FeCr2O6 (P-1) was studied in ML-r2SCAN+U shifted to the HSE06 gap, where its direct absorption edge (α = 1 μm⁻¹) equals 2.1 eV.